C12H11HgI2N3O2 (P-1); ML-r²SCAN+rVV10; conduction-band effective mass 4.4 m_0
BaScAgTe3 (P2_1/m, #11); ML-r²SCAN+rVV10 (remark: without LO-TO splitting); highest Γ-point phonon frequency 213 cm-1
RaFeTeO6 (P312), (2-1-14) surface, from the bulk band edges; ML-DFT-HSE06; valence band maximum below the vacuum level 6.82 eV
Ca2LaYAsPd2 (Pm, #6); ML-DFT-r2SCAN; ΔE_f -0.92 eV/atom
Be3B7N7Te3 (P-62m); ML-DFT-r2SCAN; bulk modulus 76 GPa
Ca2Be3 (P-3m1, #164); ML-DFT-PBEsol; electrical resistivity at 300 K 18.9 μΩ-cm
Zn2(O2)F4 (I4/m, #87); ML-r²SCAN+rVV10; bulk modulus 28.2 GPa
Au2Ga deposited on AlN(10-10); ML-r²SCAN with HSE06 band edges (remark: this method failed a lab check); n-type barrier height 2.72 eV